Estimates from a network trained on simulations for materials that may not exist (not first-principles results):

ML-DFT (r2SCAN) predicts that Li₂CaMo₆Se₈ [P1̄] has a heat of formation of -0.95 eV atom⁻¹. ML-DFT (r2SCAN) predicts that a dilute Zn solute in Ir [Fm-3m] has a solution energy referenced to the solute's elemental chemical potential of -0.20 eV. ML-r2SCAN+rVV10 gives amorphous As49Se9Nb4Te38 (remark: a learned potential made the glass) a mass density of 5.18 g/cc. ML-r2SCAN+rVV10 gives bilayer NbNi2Se2 (remark: this method failed a lab check) a separation work of 0.378 J/m². ML-DFT (r2SCAN) predicts that the interchange of one Sc atom and one Al atom in ScZrAl [I4mm] (charge: 0) has a site-exchange energy for two neighboring atoms of 1.10 eV. ML-PBE0 gives Ni on Sc's site in Sc2O3 [Ia-3] (remark: further charges may be stable) a (0/−1) charge transition level above the VBM of 1.55 eV. ML-DFT (r2SCAN) predicts that the (331) facet of Ni₂MnGe [Fm3̄m] has a work function Φ of 4.37 eV. ML-DFT (r2SCAN) predicts that the (103) surface of SrRhHfSn2 [P4/nmm] has a work function Φ of 3.77 eV.